Learned estimates of DFT results for real and hypothetical materials (not simulated directly)

## LuMoSi [Pnma, #62]
ML-DFT (r2SCAN) results
shear modulus: 83 GPa

## a-Hf–Ca–O–N (34 at.% Hf, 6.5 at.% Ca, 29.8 at.% O and 29.8 at.% N)
ML-r²SCAN+rVV10 results
remark: a learned potential made the glass
density: 8.95 g/cm³

## V₂Fe₃Co₄Si₄ [P312, #149]
ML-DFT (r2SCAN) results
plasma frequency: 1.33 eV

## amorphous Si88Fe12 oxide
ML-r²SCAN with HSE06's shift results
remark: a learned potential made the glass; this method failed a lab check
predicted Tauc gap: 5.41 eV

## V₂Ni₉Zn [P4/mmm, #123]
ML-DFT (r2SCAN) results
formation energy: -0.19 eV/atom

## Bi(0001) bonded to BaF₂(111)
ML-r²SCAN+rVV10 results
remark: this method failed a lab check
work of separation: 0.21 J/m²

## AcZr₂O₃ [P6₃/mmc, #194], (0001)-oriented surface
ML-RPBE results
adsorption energy of N by RPBE: -1.23 eV

## β-Al0.25In0.25Ga1.5O3/β-Al0.75In0.5Ga0.75O3 on β-Al0.5Ga1.5O3(010)
an ML model of a dielectric-dependent hybrid with spin–orbit coupling results
remark: this method failed a lab check
hole barrier from the first layer into the second: -0.04 eV

## KLiSn [I4/mmm, #139]
ML-DFT (r2SCAN) results
plasma frequency: 2.68 eV

## Sr₂Ag₂Te₃ [C2/m, #12]
ML-r²SCAN+rVV10 results
mean electron effective mass: 0.274 m_e

## ZnP₅ [I4/mcm, #140]
ML-DFT (r2SCAN) results
shear modulus: 40.4 GPa

## Zr₂N₂Te [P6₃/mmc, #194], (101̄0)-oriented surface
ML-r²SCAN+rVV10 results
work function: 4.58 eV

## Hf3Ag2Ge20 [I4/m]
ML-r²SCAN, quasi-harmonic to first order results
mean linear thermal expansion at 300 K by r2SCAN: 11.5 10⁻⁶/K

## Mg4O(AsO4)2 [P21/c], (111) surface
ML-DFT (r2SCAN) results
surface energy: 1.01 J/m2

## a-Si–La–O (32.2 at.% Si, 1.3 at.% La and 66.4 at.% O)
ML-DFT (r2SCAN) results
remark: a learned potential made the glass
formation energy: -2.95 eV/atom

## CdRh deposited on a-Al₂O₃
ML-DFT (r2SCAN) results
remark: a learned potential made the glass
unrelaxed work of separation: 0.75 J/m²

## KTa₀.₅Nb₀.₅O₃/KNb₀.₇₅Sb₀.₂₅O₃ interface, coherently strained to (001)-oriented CaHf₀.₂₅Ti₀.₇₅O₃
an ML model of a dielectric-dependent hybrid with spin–orbit coupling results
remark: this method failed a lab check
electron barrier from the first layer into the second: -0.17 eV

## Ba2Ca2P2O [I4/mmm]
ML-DFT (r2SCAN) results
static dielectric constant: 22.6

## Ba₂I₃Br [C2/m, #12], temperature: 300
ML-r²SCAN+rVV10 results
mean lattice thermal conductivity with one isotope of each element at 300 K by the Boltzmann equation in r2SCAN: 0.63 W/(m K)

## InGaAs (In fraction 0.25)/Al₀.₁₂₅Ga₀.₈₇₅As₀.₈₁₂₅Sb₀.₁₈₇₅ interface, coherently strained to (001)-oriented In₀.₂₅Al₀.₇₅As
ML-HSE06 with spin–orbit coupling results
remark: this method failed a lab check
hole barrier from the first layer into the second: -0.13 eV

## Sr₃Ca₃As₄P₂ [P6̄2m, #189]
ML-hybrid DFT (HSE06) results
predicted band gap: 0.70 eV

## monolayer ZrS₃/PdTe₂
ML-r²SCAN+rVV10 with HSE06 band edges results
remark: this method failed a lab check
electron barrier: 0.25 eV

## Ca₃ScTe₄ [Cmmm, #65]
ML-r²SCAN+rVV10 results
formation energy: -1.73 eV/atom

## Cu₃TiN₂ [Ia3̄, #206], (111)-oriented surface
ML-DFT (r2SCAN) results
work function: 4.65 eV

## Ta2W2C3 [C2/m]
ML-DFT (r2SCAN) results
bulk modulus: 292 GPa

## AcCo₂Mo₂W₄N₁₀ [Cm, #8]
ML-DFT (r2SCAN) results
bulk modulus: 247 GPa

## SrNiO₂ [C2/m, #12]
ML-r²SCAN+U results
bulk modulus: 97 GPa

## Ba₃BAsS₇ [Pnma, #62]
ML-r²SCAN+rVV10 results
bulk modulus: 35.3 GPa

## CeMg₃ [Fm3̄m, #225], (110)-oriented surface
ML-RPBE results
adsorption energy of CH3 by RPBE: 0.41 eV

## GdIrGe [P3m1]
ML-DFT (r2SCAN) results
shear modulus: 37.4 GPa

## FeTaB metallic glass (atomic ratio Fe:Ta:B = 69:16:15)
ML-DFT (r2SCAN) results
remark: a learned potential made the glass
density: 9.73 g/cm³

## cobalt containing dissolved oxygen at 500 kelvin
ML-DFT (r2SCAN) results
free energy of segregation to grain boundaries: -1.05 eV